Surrogate-model predictions

monoclinic HfO2 (space group P21/c), first-neighbour pair formed by an extra O atom between lattice sites and a single Y atom replacing Hf | ML-predicted HSE06 (remark: shallow levels aren't counted) | depth of the -1/-3 level below the CBM: 3 eV